Approximate values: calculated results with some random noise added.

If approximate HSE06 is used for selenium substituted for germanium or silicon at the interface of Ge grown on Si(110) (1.59 x 10^14 cm^-2), the resulting relative energy (Ge site in the 2nd Ge atomic layer vs. main interface site) is 0.0 eV.
For the Eb (Fermi level at the host's own trapped hole's level, positive means attraction) for S on O's site next to Ti on Hf's site in monoclinic HfO2 (P21/c) (remark: S_O–Ti_Hf(+6) may not be converged; the host may rearrange around S_O–Ti_Hf(+6); S_O(+8) may not be converged), the approximate HSE06 value is 0.31 eV.
With the approximate HSE06 functional, the interfacial segregation energy (Si bulk reference) for H as an interstitial at the interface of GaP on Si(001) (1.69×10¹⁴ per cm²) works out to -0.07 eV.
Here the GB segregation energy E_seg per defect for the Σ17(530) Mo GB with O_i at site 2 is given by approximate r2SCAN as -2.55 eV.
Method: approximate r2SCAN; property: unrelaxed Wad; structure: crystalline Ti3Zr/Al2O3 (remark: a learned potential made the glass); value: about 3.54 J m-2.
The predicted conduction-band edge of CaAgP above that of MoS2 for the CaAgP(10-10) [P-62m]/MoS2(0001) [R3m] interface, using approximate r²SCAN+rVV10 with HSE06 band edges, is about 0.3 eV.
For the Nb2AlC(0001) [P63/mmc]/Cu2ZnGeS4(001) [I-42m] contact (remark: this method failed a lab check: a barrier's change between two metals on one substrate), we find the approximate r²SCAN+rVV10 with HSE06 band edges p-SBH to be about 0.9 eV.
For a system consisting of ZnO/MgxZn1−xO (x = 0.3125) (substrate: GaN(10−10)), the approximate HSE06+SOC conduction-band edge of Mg0.3125Zn0.6875O above that of ZnO is 0.30 eV.
The entry for P substituting for N at the Al0.25Ga0.75N/GaN(0001) heterointerface (2.85 x 10^14 cm^-2) records the approximate r2SCAN E(N site, 4th atomic layer of GaN) − E(main interface site) as about -0.01 eV.
For reference, the approximate r2SCAN migration barrier Em in the [0 1 0] direction for the gallium–vacancy pair moving on the zirconium sublattice in monoclinic ZrO2 (charge state -5) (remark: The guest and the vacancy have formal charges of one sign, so they may repel, and be kept together only by the definition) is about 2.7 eV.
Based on approximate r2SCAN, the relative energy (Ge site in the 2nd Ge atomic layer vs. main interface site) for Cl_i at the Ge/Si(110) heterointerface (1.59 x 10^14 cm^-2) (remark: another sort of site lies lower) is estimated at 0.00 eV.
The approximate r²SCAN+rVV10 with HSE06 band edges number for the n-SBH of monolayer PtS2 on Ti3C2Cl2 (remark: this method failed a lab check: a barrier's change between two contacts, against spectra) is about 0.62 eV.
Q: What is the approximate HSE06 Eb (neutral defects, positive means attraction) for F on O's site next to Mg on Ti's site in anatase TiO2 (I41/amd)? A: about 2.6 eV.
